Approximate values from a learned model

Crystal	Symmetry	System	Theory	Remark	Result
amorphous indium yttrium oxide (Y/(In+Y) = 0.44)	-	-	ML-r²SCAN+rVV10	a learned potential made the glass	Young's modulus 108 GPa
PdZn on CdTe(001)	-	-	ML-DFT-r2SCAN	-	energy per unit interface area 0.9 J m-2
orthorhombic HKO₄SiZn	P2₁2₁2₁, No. 19	-	ML-DFT-r2SCAN	-	static dielectric constant 7
rhombohedral magnesium titanate	R3c, No. 161	Ni-for-Mg substitution	ML-DFT-HSE06	further charges may be stable	ε(0/-1) − Ev 4.5 eV
β-(Al₀.₆₂₅Ga₀.₃₇₅)₂O₃/β-(Al₀.₇₅Ga₀.₂₅)₂O₃ heterostructure, pseudomorphic on β-Al₁.₅Ga₀.₅O₃(−201)	-	-	an ML model of a dielectric-dependent hybrid with spin–orbit coupling	this method failed a lab check	band offset VBM(β-Al₁.₂₅Ga₀.₇₅O₃) − VBM(β-Al₁.₅Ga₀.₅O₃) 0.1 eV
hexagonal STO	P6₃/mmc, No. 194	-	ML-DFT-r2SCAN	-	high-frequency dielectric constant ε∞ 5.2
tetragonal AgGaHg₂S₄(110) slab	I-42m, No. 121	-	ML-DFT-r2SCAN	-	surface energy 0.3 J m-2
Zr₃Ir/3C-SiC(100) Schottky contact	-	-	ML-r²SCAN with HSE06 band edges	this method failed a lab check	n-type Schottky barrier height 0.3 eV
tetragonal NbS₂Tm(110) slab	P4/mmm, No. 123	-	ML-DFT-r2SCAN	-	surface energy 0.6 J m-2
tetragonal Pt₂YZn(112) slab	I4/mmm, No. 139	-	ML-r²SCAN+rVV10	-	E_vac − EF 3.9 eV
hexagonal AlCuTb	P-62m, No. 189	-	ML-DFT-r2SCAN	-	formation energy per atom -0.5 eV/atom
amorphous MgTaOx (Mg:Ta = 96:4)	-	-	ML-r²SCAN with HSE06's shift	a learned potential made the glass; this method failed a lab check	predicted Tauc band gap 4.4 eV
cubic CoK₂O₄	Fd-3m, No. 227	-	ML-r²SCAN+U	-	bulk modulus B 47 GPa
tetragonal Au₆Bi₂PdSi₆Zr	I4/mmm, No. 139	-	ML-DFT-r2SCAN	-	plasma frequency 4.6 eV
Al₀.₅₆₂₅Ga₀.₄₃₇₅As₀.₇₅P₀.₂₅/In₀.₀₆₂₅Al₀.₇₅Ga₀.₁₈₇₅As₀.₃₁₂₅P₀.₆₈₇₅ heterostructure, pseudomorphic on Al₀.₁₈₇₅Ga₀.₈₁₂₅P(110)	-	-	ML-HSE06 with spin–orbit coupling	this method failed a lab check	band offset VBM(Al₀.₅₆₂₅Ga₀.₄₃₇₅As₀.₇₅P₀.₂₅) − VBM(In₀.₀₆₂₅Al₀.₇₅Ga₀.₁₈₇₅As₀.₃₁₂₅P₀.₆₈₇₅) 0.4 eV
monoclinic Cu₁₀Hg₃LaPd₄Po₄	P2₁/m, No. 11	-	ML-r²SCAN+rVV10	-	formation energy per atom -0.2 eV/atom
Zr4Ta4Mn7Fe	P4/mmm	-	ML-DFT-HSE06	-	predicted bandgap energy 0.0 eV
orthorhombic ordered Cd₂Sn₀.₅Ge₀.₅	Imm2, No. 44	-	ML-DFT-HSE06	-	predicted bandgap energy 0.0 eV
triclinic Br₄ClTa	P-1, No. 2	-	ML-DFT-r2SCAN	-	average electron effective mass 3 mₑ
SnO monolayer on a CoSi₂(111) electrode	-	-	ML-r²SCAN+rVV10	-	rigid work of separation 1.2 J m-2
hexagonal Ca₂F₅N₆Sr	P-6m2, No. 187	-	ML-DFT-r2SCAN	-	bulk modulus B 56 GPa
amorphous Bi–Sn–Se (33 at.% Bi, 29 at.% Sn and 38 at.% Se)	-	-	ML-r²SCAN+rVV10	a learned potential made the glass	mass per unit volume 6.4 g cm⁻³
K3CeNp2Se6	Pmma	-	ML-r²SCAN+rVV10	-	average electron effective mass 1.1 mₑ
orthorhombic Fe₆HfZr₆	Immm, No. 71	-	ML-DFT-r2SCAN	-	predicted bandgap energy 0.0 eV